- Sr2TaMoO6 (space group P21/c), (10-1) surface: ML-r2SCAN+U surface formation energy 1.5 J m-2
- Na7Sr7Co2P2O21 (space group P63/m): ML-r2SCAN+U effective hole mass 12 m_e
- Hg0.3125Cd0.125Mg0.5625S0.4375Se0.5625/GaAs0.0625Sb0.9375 on InP(001): ML-HSE06 with spin–orbit coupling (remark: this method failed a lab check) VBM of the first layer relative to the second layer -1.9 eV
- Cs2CaEuAs2 (space group P-4m2): ML-DFT-HSE06 estimated band gap 1.6 eV
- AlxGa1−xAs (x = 0.5)/InxAl1−xP (x = 0.25) interface grown on GaAs(001): ML-HSE06 with spin–orbit coupling (remark: this method failed a lab check) CBM of the second layer relative to the first layer -0.5 eV
- Hf3Ag2F10 (space group R3m): ML-r2SCAN+U+rVV10 effective hole mass 4 m_e
- Ba3In2P4 (space group P-1), La on Ba's site: ML-r2SCAN+rVV10 with HSE06 band edges (remark: further charges may be stable) (+1/0) donor level above the valence band 1.7 eV
- NaBiP2Se6 (space group P21), N incorporated on the Se sublattice: ML-r2SCAN+rVV10 with HSE06 band edges (remark: further charges may be stable) (0/−1) acceptor level above the valence band 0.4 eV
- ZnTe(110) contacted by Ir2Si: ML-r2SCAN with HSE06 band edges (remark: this method failed a lab check) n-type Schottky barrier 1.1 eV
- Ba2In2GaP7 (space group R3m): ML-GW (G₀W₀@HSE06) estimated band gap 1.4 eV
- α-Ga2O3(0001) contacted by RuB2: ML-DFT-r2SCAN γ_int 0.7 J m-2
- W2SmF (space group P63/mmc): ML-DFT-PBEsol shear modulus of elasticity 68 GPa